Estimates from a network trained on simulations for known or invented materials (not simulated directly).

With ML-r2SCAN, we obtain for tetragonal Mg4SiP4 [I-4m2] (remark: without LO-TO splitting) a highest-frequency Γ mode without LO–TO splitting of 471 cm⁻¹.
With ML-HSE06, we obtain for amorphous Si72Ti28 oxynitride with 32% N (remark: a learned potential made the glass) an estimated E_g including tail states of 3.0 eV.